Estimated by a model fitted to DFT

ML-r2SCAN+rVV10 predicts that LaRh2 (111) [Fd-3m]/CoGa (111) [Pm-3m] has a work of separation of 3.1 J/m².
ML-r2SCAN+rVV10 gives Sr3SnO (110) [Pm-3m]/Ac (111) [Fm-3m] a work of separation of 0.7 J/m².
ML-r2SCAN+rVV10 predicts that P42/mnm SnO2(100) on P2/c MgWO4(010) has a work of separation of 0.7 J/m².
ML-r2SCAN+rVV10 gives ThSe (100) [Fm-3m]/LaYO3 (001) [Pnma] (remark: this method failed a lab check: work of separation) a work of separation of 1.2 J/m².
ML-r2SCAN+rVV10 gives PaAs (100) [Fm-3m]/CaMg2Bi2 (0001) [P-3m1] (remark: this method failed a lab check: work of separation) a work of separation of 1.1 J/m².
ML-r2SCAN+rVV10 predicts that TaS3 (10-1) [P21/m]/TiSi (001) [Pnma] has a work of separation of 0.9 J/m².
ML-r2SCAN+rVV10 gives InTe (100) [Fm-3m]/NbN (10-10) [P-6m2] a work of separation of 0.6 J/m².
ML-r2SCAN+rVV10 gives Ti(0001) on NaF(001) (rock salt structure) (remark: this method failed a lab check: a work of adhesion's change between two substrates) a work of separation of 0.6 J/m².
ML-r2SCAN+rVV10 gives InOF (100) [Fddd]/AlP (110) [F-43m] a work of separation of 1.9 J/m².
ML-r2SCAN+rVV10 predicts that NdNbO4 (22-1) [C2/c]/ZrMo2O8 (20-1) [C2/c] has a work of separation of 1.6 J/m².
ML-r2SCAN+rVV10 gives WSi2 (110) [I4/mmm]/Ho2O2Se (0001) [P-3m1] (remark: this method failed a lab check: work of separation) a work of separation of 1.4 J/m².
ML-r2SCAN+rVV10 gives TbZn (100) [Pm-3m]/Tl2O (0001) [R-3m] (remark: this method failed a lab check: work of separation) a work of separation of 1.5 J/m².